{"formula": "Y(ZrO3)F", "sg": "P2_1/m", "xc": "ML-r2SCAN", "remark": "without LO-TO splitting", "highest zone-center phonon [cm⁻¹]": 722}
{"formula": "Mg3Au6Ge", "sg": "P2_1/m", "case": "neutral v_Mg, Mg-rich chemical potentials", "xc": "ML-r2SCAN", "formation energy [eV]": 1.39}
{"formula": "CaBi2S6", "sg": "P-31m", "case": "(10-10)-oriented surface, from the bulk band edges", "xc": "ML-r2SCAN", "ionization energy [eV]": 5.98}
{"formula": "MgZrAlB6", "sg": "Pbam", "case": "(001) surface", "xc": "ML-r2SCAN", "surface energy [J/m²]": 2.09}
{"formula": "Ba8ZnTe3S3", "sg": "R-3m", "xc": "ML-r²SCAN+rVV10", "shear modulus [GPa]": 14.0}
{"formula": "Hf3ZrNb2P2", "sg": "Pmmm", "xc": "ML-r²SCAN, quasi-harmonic to first order", "mean linear thermal expansion at 300 K by r2SCAN [10⁻⁶/K]": 7.0}
{"formula": "ZnIr", "sg": "Cmmm", "case": "(021)-oriented surface", "xc": "ML-r2SCAN", "work function [eV]": 4.72}
{"formula": "MgAl2GeN4", "sg": "I-42m", "xc": "ML-r2SCAN", "remark": "without LO-TO splitting", "highest zone-center phonon [cm⁻¹]": 757}
{"formula": "KVN2", "sg": "I-42d", "case": "(110) surface, from the bulk band edges", "xc": "ML-r2SCAN", "ionization energy [eV]": 3.94}
{"formula": "HoSeCl", "sg": "Pmmn", "case": "Ni_i", "xc": "an ML model of the study of a defect (r²SCAN+rVV10, against HSE06's band edges)", "remark": "further charges may be stable", "defect's formation energy in mid-gap, under the growth that favours it [eV]": 1.22}
{"formula": "LiLaSb2O7", "sg": "Imma", "xc": "ML-r2SCAN", "bulk modulus [GPa]": 148}
{"formula": "RbAlGeO4", "sg": "Pna2_1", "xc": "ML-r2SCAN", "static dielectric constant": 6.9}
{"formula": "SrIn4Ga3", "sg": "P4/mmm", "case": "(110) surface", "xc": "an ML model of the study of adsorption in HSE06+D4 (starting from r²SCAN's structures)", "adsorption energy of NH3 by HSE06+D4 [eV]": -0.80}
{"formula": "film of Hf5Sn3 on CdTe (001)", "xc": "ML-r2SCAN", "interface energy [J/m²]": 0.28}
{"formula": "Al", "sg": "P6_3/mmc", "case": "dilute Ru impurity", "xc": "ML-r2SCAN", "heat of solution from its element [eV]": -1.83}
{"formula": "KTa0.5Sb0.5O3/KNbO3 on PbSnO3(001)", "xc": "an ML model of a dielectric-dependent hybrid + spin-orbit coupling", "remark": "this method failed a lab check", "hole barrier from the first layer into the second [eV]": -0.50}